- Zr2PtNi (space group P21/m): ML-DFT (r2SCAN) average elastic wave velocity v<sub>m</sub> 2.44 km s⁻¹
- NiAl(110)/HfS<sub>2</sub>(0001): ML-r2SCAN+rVV10 with HSE06 band edges (remark: this method failed a lab check) p-type SBH 1.60 eV
- O<sub>6</sub>SbScZn<sub>2</sub> (space group Pc): ML-DFT (r2SCAN) ν of the strongest IR band 425 1/cm
- BaCs<sub>2</sub>F<sub>4</sub> (space group I-42d): ML-r2SCAN+U and HSE06 IR intensity of the most intense mode 413 km/mol